In place of calculations or measurements, all entries below give a machine-learned model's estimate of what the named method would yield. Some random noise has been added.

Q: What is the estimated HSE06 association energy (positive means attraction) for neutral defects for a Ca atom occupying an Al lattice site neighboring a W atom occupying an Al lattice site in theta-aluminium oxide? A: 2.18 eV.
Estimated r2SCAN+rVV10 | Cu(001) deposited over 8.0 atoms/nm² of F on ZnO(10$\bar{1}$0) (remark: this method failed a lab check: a work of adhesion's change between two substrates) | relaxed adhesion energy (work per area to split the interface, minimized over which surface keeps the impurity) | 1.1 J m-2
For RuO$_2$(110) coated with Au(111), with C at a coverage of 0.73 ML at the boundary (remark: this method has passed no lab check, and failed one on pairs that react), the estimated r2SCAN+rVV10 relaxed adhesion energy (work per area to split the interface, minimized over which surface keeps the impurity) is 0.6 J m-2.
The estimated HSE06 value of the binding energy (positive if they attract) (between neutral defects) for a nearest-neighbor Pd_i–P_Ge pair in zincblende SiGe (an ordered alloy) is about 0.4 eV.
Estimated HSE06 puts the binding energy of the complex for neutral defects (positive = bound) for the Pd_i–Y_Ge complex in zinc-blende Si0.5Ge0.5 (chemically ordered alloy) at about 2.5 eV.
Going by estimated HSE06, the binding energy (positive if they attract) (between neutral defects) for F on the O site adjacent to an O monovacancy in cuprite (Cu$_{2}$O) should be 0.7 eV.
Checked the estimated HSE06 binding energy (positive if they attract) (between neutral defects) for a Si_Cu-Si_Cu pair in cuprite (cuprous oxide) and got about 1.01 eV.
Estimated r2SCAN puts the bulk-to-interface transfer energy (dopant energy at the best interface site minus that in the semiconductor) for the Te-on-Si substitution at the interface of FeCo$_2$Si (Heusler type) on Si(110) (remark: an idealized interface) at -1.8 eV.
If estimated r2SCAN is used for CuPd(110) deposited over Ti at 2.7 atoms per nm² on VN(001) (remark: not checked against measurements), the resulting work of separation (relaxed separated slabs minus the joined interface, per unit area, with the impurity on its preferred side) is 1.2 J m-2.
Turning to the copper-beryllium pair (Cu<sub>Si</sub>–Be<sub>Ge</sub>) in zinc-blende Si<sub>0.5</sub>Ge<sub>0.5</sub> (alloy in an ordered configuration), the estimated HSE06 E<sub>bind</sub> (neutral defects, positive = bound) amounts to about 0.72 eV.
When the Be3MgV complex in α-germanium is treated with estimated HSE06, the cluster binding energy (isolated neutral vacancy and dopants minus the neutral cluster) is 2.6 eV.
Estimated HSE06 pair binding energy (neutral defects, positive if bound) for the hafnium–niobium complex (Hf(i)–Nb(Ge)) in zinc-blende SiGe (ordered alloy): 1.8 eV.
Modelling the (W_i–Pd_i) defect complex in Si-I with estimated HSE06, one finds that the association energy (positive if bound) for neutral defects is about 0.9 eV.
